# Estimates from a network trained on simulations (not calculations)

With ML-r²SCAN, we obtain for cubic O3Pr2 (calculated at 300 K) a median velocity of the phonons responsible for heat conduction of 2.68 km s⁻¹.